Machine-learning estimates, not calculations

hexagonal AgCoO2 (10-10) covered by cubic GaAs (110) by ML-r2SCAN+rVV10 -> work of separation W_sep 0.97 J/m2
cubic KMgF3 (100) covered by cubic KNiF3 (100) by ML-r2SCAN+rVV10 -> work of separation W_sep 1.4 J/m2
P-6m2 WN(0001) on Pnma LaRhO3(110) by ML-r2SCAN+rVV10 (remark: this method failed a lab check: work of separation) -> work of separation W_sep 3.23 J/m2
rhombohedral RbYS2 (10-11) covered by tetragonal WSi2 (110) by ML-r2SCAN+rVV10 (remark: this method failed a lab check: work of separation) -> work of separation W_sep 0.79 J/m2